orthorhombic MnNiSi by ML-PBEsol → ρ(300 K) 33.6 μΩ-cm
K-terminated KMgF₃(001) with a Cu₃Au(111) overlayer by ML-r2SCAN+rVV10 with HSE06 band edges → n-type Schottky barrier height 5.72 eV
YbCrSb₃ [Pbcm, no. 57] by ML-r2SCAN → bulk modulus B 55 GPa
YAuO₃ [Pbcm, no. 57], at 300 K by ML-r2SCAN → lattice thermal conductivity κ_pure of isotopically pure material 9.5 W/(m·K)
solid solution of carbon in molybdenum at a temperature of 600 K by ML-r2SCAN → grain-boundary segregation free energy ΔG_seg -2.26 eV
amorphous Si₀.₆₈Y₀.₃₂O₁.₇₁N₀.₀₉ by an ML model of a learned potential → volumetric mass density 3.24 g/cm3
CaBe₅N₄ [I-4, no. 82], antisite Be on the Ca sublattice, in the growth that favours it most by ML-r2SCAN with HSE06 band edges (remark: further charges may be stable) → formation energy (EF = Eg/2) 0.77 eV
SrSnAsP [Cc, no. 9], temperature: 300 by ML-r2SCAN+rVV10 → Tr(κL)/3 of the isotopically pure material at 300 K (BTE, r2SCAN functional) 1.15 W/(m·K)
BaRh2SnP [I4mm], (001) surface by ML-r2SCAN → vacuum work function 1.45 eV
ZnO(0001) with a ZrRuSi overlayer by ML-r2SCAN → interface energy -2.35 J/m²
Ba₂ZnRhO₆ [Fm-3m, no. 225] by ML-r2SCAN → mh* 2.52 m_e
amorphous Si₂₀Sb₄Te₁₄S₆₂ (at.%) by ML-r2SCAN+rVV10 (remark: a learned potential made the glass) → volumetric mass density 2.75 g/cm3
TaIn2PdO6 [P-1] by ML-r2SCAN, averaged at 300 K, over all directions → mean hole effective mass mh* 6.1 m_e
LaTa₂Ge₂N₃O₆ [P2₁, no. 4], (100) slab by ML-RPBE → O adsorption energy (RPBE) 2.08 eV
C₂HNaN₈ [Pc, no. 7] by ML-r2SCAN+rVV10 → ΔHf 0.10 eV/atom
La₄AlGaSn₁₀ [P2₁/m, no. 11] by ML-r2SCAN → predicted energy band gap 0.00 eV
SrAlIrAu₃ [Cmce, no. 64], (110) slab by ML-BEEF-vdW, on RPBE's structures → H adsorption energy (BEEF-vdW) -0.42 eV
two-layer Pd₂AsTe₂ by ML-r2SCAN+rVV10 (remark: this method failed a lab check) → separation work 0.524 J/m²
BaCa₂MgSi₂O₈ [P-3, no. 147], Nb on the Ca site by ML-r2SCAN with HSE06 band edges (remark: further charges may be stable) → (0/−) charge transition level above the VBM 6.12 eV
Cs5KI6 [C2/m] by ML-HSE06 → predicted energy band gap 4.95 eV
CaMgRe₃ [I-4m2, no. 119], (112) slab by ML-RPBE → H adsorption energy (RPBE) -0.81 eV
amorphous Ge₁₆Te₅₆Se₂₈ (at.%) by ML-r2SCAN+D3 (remark: a learned potential made the glass) → form. energy 0.01 eV/atom
monoclinic Nb₆C₅(110) on top of orthorhombic GeS(100) by ML-r2SCAN+rVV10 with HSE06 band edges (remark: this method failed a lab check) → n-type Schottky barrier height 0.59 eV
Sr₂SF₂ [I4/mmm, no. 139], P on the S site, in the growth that favours it most by ML-r2SCAN with HSE06 band edges (remark: further charges may be stable) → formation energy (EF = Eg/2) 0.92 eV